1. ZrNi<sub>3</sub>/CdTe(001) metal-semiconductor junction: ML-r2SCAN meta-GGA areal energy density of the interface 0.85 J/m²
2. RhSi/InGaP<sub>2</sub>(001) metal-semiconductor junction: ML-r2SCAN meta-GGA areal energy density of the interface 1.19 J/m²